# Estimates from a network trained on simulations for known or invented materials (not calculations)

Within ML-r2SCAN+U, Y₂ZnPdO₆ (space group No. 10) (remark: without LO-TO splitting) is found to have a highest zone-center phonon of 635 cm-1.

Within ML-r2SCAN+U, Mn₃Sb₃AsRh₂O₁₈ (space group No. 1) (remark: without LO-TO splitting) is found to have a highest zone-center phonon of 752 cm-1.

Within ML-r²SCAN, Cu2ZnSiSe2S2 (space group C2) (remark: without LO-TO splitting) is found to have a highest zone-center phonon of 477 cm-1.

Within ML-r²SCAN, Rh₃In₇ (space group No. 229) (remark: without LO-TO splitting) is found to have a highest zone-center phonon of 209 cm-1.

Ca₂YFe₃O₈ (space group No. 123) was studied in ML-r2SCAN+U (remark: without LO-TO splitting), where its highest zone-center phonon equals 709 cm-1.

Within ML-r²SCAN, NbWONI4 (space group P1) (remark: without LO-TO splitting) is found to have a highest zone-center phonon of 835 cm-1.

Within ML-r²SCAN, Ba₂MgGa₂P₄ (space group No. 2) (remark: without LO-TO splitting) is found to have a highest zone-center phonon of 357 cm-1.

Within ML-r2SCAN+rVV10, BiAuBr₆ (space group No. 2) (remark: without LO-TO splitting) is found to have a highest zone-center phonon of 236 cm-1.